All results below come from a machine-learned surrogate that estimates what the named method would give; none is a calculation or measurement. Some random noise has been added.

Method: ML-r²SCAN+rVV10; property: work of separation; structure: the interface between Ir(111) and baddeleyite-type ZrO₂(1̄11) containing sulfur at a coverage of 0.57 ML (remark: this method failed a lab check: a work of adhesion's change between two substrates); value: about 0.59 J/m^2.
As for the Zn_i defect at the plane of contact between Ca₅Ge₃ (relaxed from COD 1525750) and SiGe(110) (remark: an idealized interface), the energy of segregation (dopant at the optimal interface site minus dopant in the semiconductor) with ML-r²SCAN comes out at about -2.6 eV.
Within the ML-r²SCAN approximation, the best-site segregation energy for aluminum on a host lattice site at the interface of Si(110) with an overlayer of Au₂Ga (remark: an idealized interface) takes the value about -1.2 eV.
Based on ML-HSE06, the binding energy E_b for neutral defects (energy cost of separating the pair) for the Feᵢ-Re_W associate in tungstenite (WS₂) (No. 194) is estimated at about 0.6 eV.
Entry for substitutional aluminum located at the Si(001)/Ti₅Sn₃ boundary (remark: an idealized interface): ML-r²SCAN energy of segregation (dopant at the optimal interface site minus dopant in the semiconductor) = -1.8 eV.
Density functional theory with ML-r²SCAN puts the best-site segregation energy for an extra carbon atom between lattice sites located at the Ge(001)/LaIr₂ boundary (remark: an idealized interface) at -4.25 eV.
